In place of calculations or measurements, all entries below give a machine-learned model's estimate of what the named method would yield. Some random noise has been added.

In this work, the binding energy (positive if they attract) (between neutral defects) for a vacancy–Fe defect pair (Va_Ga–Fe_i) in zinc blende GaP (F-43m) at the surrogate HSE06 hybrid DFT level is 4.8 eV.
Surrogate HSE06 hybrid DFT binding energy (separated minus paired, all defects neutral) for the first-neighbour pair formed by Co substituting for Te and an extra Li atom on the monolayer in single-layer MoTe2: 1.51 eV.
For reference, the surrogate HSE06 hybrid DFT pairing energy (neutral defects, energy released on pairing) for Te on As's site next to Ti on In's site in CuAu-I ordered InGaAs2 (P-4m2, an ordered alloy) is about 0.5 eV.
With exchange and correlation described by surrogate HSE06 hybrid DFT, the binding energy of the complex (positive = bound) for neutral pair from neutral constituents for an O dopant on a C site neighboring a N dopant on a C site (O_C–N_C) in 4H-SiC is 1.6 eV.
In the surrogate HSE06 hybrid DFT description of one Pd atom adsorbed on the sheet next to Re at a site normally held by Mo in single-layer MoS2, the pair stabilization energy (energy saved by combining two neutral defects into a neutral complex) is about 1.7 eV.
The surrogate HSE06 hybrid DFT data give the neutral-pair binding energy (positive when the pair is more stable than its separate neutral parts) for Se occupying one S site immediately neighbouring an added Zr atom on top of the layer in single-layer WS2 as 0.53 eV.
The surrogate HSE06 hybrid DFT binding energy (positive if they attract) (between neutral defects) for Si on O's site next to interstitial Ag in α-Al2O3 (R-3c) is 4.6 eV.
Next is a pair of adjacent defects in single-layer WS2 comprising Co substituting for W and the Ti adatom, where surrogate HSE06 hybrid DFT puts the defect binding energy (pair and separate parts all uncharged, positive means bound) at about 4.3 eV.
The surrogate HSE06 hybrid DFT number for the pairing energy (neutral pair from neutral constituents, energy released on pairing) of a complex of the Zr interstitial and a substitutional N impurity at the O site in tetragonal strontium titanium trioxide (I4/mcm, No. 140) is 3.1 eV.
We report the surrogate HSE06 hybrid DFT E$_{bind}$ (positive = bound) for neutral defects for an aluminum–copper defect pair (Al$_{i}$–Cu$_{La}$) in rhombohedral perovskite lanthanum aluminum oxide as 8.1 eV.
The surrogate HSE06 hybrid DFT data give the binding energy for neutral pair from neutral constituents (> 0 is attractive) for Bi on In's site next to interstitial Ni in CuAu-I ordered InGaAs2 (P-4m2, an ordered alloy) as 0.3 eV.
In the case of a hydrogen–titanium defect pair (Hᵢ–Tiᵢ) in tetragonal TiSrO₃ (I4/mcm, no. 140), the E_bind (isolated defects minus complex) for neutral defects from surrogate HSE06 hybrid DFT is 0.7 eV.
